Mg4B6O12Te (space group I-42d) | ML-r2SCAN | static dielectric constant 8.0
CaBi2F8 (space group C2/m), (100) surface, from the bulk band edges | ML-r2SCAN | VBM depth below vacuum 7.79 eV
K3AgO (space group Pm-3m) | ML-r2SCAN | ε_inf 4.54
Sm3Cr2Ge7 (space group Cmmm) | ML-r2SCAN | bulk modulus B0 82 GPa
Sc2AlZnAg (space group P21/m) | ML-r2SCAN | formation energy -0.32 eV atom⁻¹
Fm-3m RbF(100) on I4/mmm Ba2SnO4(001) | ML-r2SCAN+rVV10 with HSE06 band edges | valence band offset of RbF with respect to Ba2SnO4 -3.26 eV
Pd3PtAg (space group C2/m) | ML-r2SCAN (remark: without LO-TO splitting) | highest Γ-point phonon frequency 221 cm-1
SiC (space group P63mc), lithium at an interstitial site (Li_i) | an ML model of the study of a defect (r2SCAN, against HSE06's band edges) (remark: further charges may be stable) | formation energy of the defect with the Fermi level at mid-gap, under growth conditions that favour it 1.38 eV
B3InO6(10-14) slab (space group R-3) | ML-r2SCAN | VBM depth below vacuum 7.22 eV
KBaYWO6 (space group F-43m) | ML-HSE06 | estimated energy gap 3.90 eV
Cr2N2O7 (space group C2/c) | ML-PBEsol+U (remark: without LO-TO splitting) | highest Γ-point phonon frequency 1479 cm-1
BaxCa1−xHfO3 (x = 0.5)/K0.5Ag0.5Nb0.75Sb0.25O3 heterojunction, (001) orientation, at the in-plane lattice constant of Ba0.5Sr0.5TiO3 | an ML model of a dielectric-dependent hybrid + spin-orbit coupling (remark: this method failed a lab check) | conduction band offset of K0.5Ag0.5Nb0.75Sb0.25O3 with respect to Ba0.5Ca0.5HfO3 -2.60 eV
NbNi2Zn2 (space group Cmmm) | ML-r2SCAN | bulk modulus B0 164 GPa
Sr2Sn8Te11Pb2Se (space group R-3m) | ML-HSE06 | estimated energy gap 0.61 eV
Zn6Mn7Al16 (space group R3m) | ML-r2SCAN | estimated energy gap 0.00 eV
Sn5RhIr4 (space group P4/mmm) | ML-r2SCAN | estimated energy gap 0.00 eV